Machine-learned estimates follow: all values approximate what the named method would give, and none is a calculation or measurement. Some random noise has been added.

System: the Ba–C complex (Ba_Ge–C_Ge) in diamond-cubic Ge (Fd-3m); functional: surrogate HSE06; pairing energy (neutral pair from neutral constituents, positive means attraction): about 1.53 eV.
At the surrogate HSE06 level, the binding energy (positive if they attract) (between neutral defects) for interstitial Fe next to interstitial O in diamond cubic Si (Fd-3m) is 0.47 eV.
Going by surrogate HSE06, the binding energy (positive if they attract) (between neutral defects) for a Mn_Si-Zn_Si pair in silicon should be 0.37 eV.
Density functional theory with surrogate HSE06 puts the E_bind (isolated defects minus complex) for neutral pair from neutral constituents for Nb on Ge's site next to W on Ge's site in diamond-cubic Ge (Fd-3m) at about 2.0 eV.
For a system consisting of one Li atom in an interstitial position attached to the Ga2V complex in α-Ge, the surrogate HSE06 trapping energy (energy released when the neutral cluster binds one more neutral interstitial) is 1.51 eV.
The entry for a complex of one vacancy and four In on adjoining lattice sites in diamond cubic Si (Fd-3m) after capturing interstitial Pt records the surrogate HSE06 trap binding energy (last interstitial only, all species neutral, positive if trapped) as 2.1 eV.
The surrogate HSE06 prediction for the binding energy (neutral pair from neutral constituents, positive if bound) of the Au-Ni pair (Au_Si–Niᵢ) in Si is about 0.86 eV.
Question: For Sr on Ge's site next to interstitial C in zinc-blende SiGe (F-43m, an ordered alloy), what is the pairing energy (neutral pair from neutral constituents, positive means attraction) in surrogate HSE06? Answer: 1.4 eV.
The surrogate HSE06 functional places the sequential binding energy (energy with which the preformed neutral cluster holds one further neutral interstitial) for diamond-cubic Ge (Fd-3m) containing the Na interstitial attached to a single Sn3V defect at about 0.86 eV.
With exchange and correlation described by surrogate HSE06, the trapping energy (energy released when the neutral cluster binds one more neutral interstitial) for a single Cr interstitial held at the Ga4V cluster in diamond-cubic Ge (Fd-3m) is 2.4 eV.
Checked the surrogate HSE06 complex binding energy (neutral pair from neutral constituents, positive = bound) for substitutional Cr on the Si site neighboring substitutional S on the Ge site (Cr(Si)–S(Ge)) in zinc-blende SiGe (F-43m, chemically ordered alloy) and got about 2.2 eV.
